Estimated by a model fitted to DFT

- P4/mmm MnPt(001) on C2/m TiO(20-1): estimated r²SCAN+rVV10 interfacial work of separation 2.88 J/m^2
- Pnnm PtGe2(110) on Fdd2 Au2O3(110): estimated r²SCAN+rVV10 (remark: this method failed a lab check: work of separation) interfacial work of separation 3.85 J/m^2
- Fm-3m Cu(100) on Pnma ZrGe(001): estimated r²SCAN+rVV10 interfacial work of separation 2.46 J/m^2
- iridium(111) (Fm3̄m) on top of bismuth triiodide (0001) (R3̄): estimated r²SCAN+rVV10 (remark: this method failed a lab check: work of separation) interfacial work of separation 0.66 J/m^2
- lithium(110) (Im3̄m) on top of calcium molybdate (112) (I4₁/a): estimated r²SCAN+rVV10 (remark: this method failed a lab check: work of separation) interfacial work of separation 1.52 J/m^2
- lutetium monosulfide (100) (Fm3̄m) on top of barium stannate (100) (Pm3̄m): estimated r²SCAN+rVV10 (remark: this method failed a lab check: work of separation) interfacial work of separation 3.1 J/m^2
- dicobalt silicide (001) (Pnma) on top of zirconium monosulfide (001) (P4/nmm): estimated r²SCAN+rVV10 interfacial work of separation 2.26 J/m^2
- ZrRu(111) (Pm3̄m) on top of CaZn₂P₂(0001) (P3̄m1): estimated r²SCAN+rVV10 (remark: this method failed a lab check: work of separation) interfacial work of separation 2.97 J/m^2